Estimates, from a fitted model

For each compound: ML-estimated work function [eV]; ML-estimated temperature of fusion [kelvins]; ML-estimated volume per atom [Å³]; ML-estimated Debye temperature [K]
AgLa(PS₃)₂: 5.09 1190 22 237
AlBiH₉C₃Cl₃: 4.91 394 14.7 185
CuBi₂Se₄: 5.16 898 26 157
Sr(BC)₂: 2.82 2350 11.7 661
Pd₃Cr₂S₂ (C2/m): 4.57 1264 15.4 249
BaMgSeF: 3.27 1445 23 270
Te0.7Si0.3: 4.81 803 33 148
CsH₂As₂: 3.11 599 24 169
Dy₃S₈: 5.05 1452 21 277
BaMnSeF (P4/nmm): 3.56 1514 22 257
LaLu₂: 3.13 1537 32 163
Ga₂Hg₅Te₃Se₁₁: 5.35 838 28 160
MnSi₂ (manganese disilicide): 4.57 1498 12.2 729
GaSeS: 5.27 1012 24 235
CsAu4Se3: 4.22 827 28 95.1
ScP₂: 4.38 1580 17.0 522
B₆Hf: 5.06 2587 8.9 611
GeS₀.₂₃Se₁.₇₇: 5.30 881 27 184
CoAl₂: 4.27 1435 13.7 578
CrGe₂: 4.49 1200 14.4 467
GeN₃: 5.45 822 12.2 511
GeHg3Cl2: 4.81 493 26 120
DyNdTe₄Tl₂: 3.95 1442 34 156
VC₀.₂₉₁₂Mg₀.₆₁₈₈: 3.92 1749 14.2 487
CuCNO: 5.28 583 14.0 210
Sc7Sn3: 3.51 1979 23 331
Ca₀.₉₄Ba₀.₀₆B₆: 2.92 2562 10.3 846
Ba0.88Ag0.12Se: 3.47 1649 33 195
Cs₂SeI₆: 5.05 714 43 103
Ba₃N₄: 2.22 1097 22 221
CaO₄: 4.84 872 13.4 388
CrTe0.96Sb0.04: 4.81 1375 22 207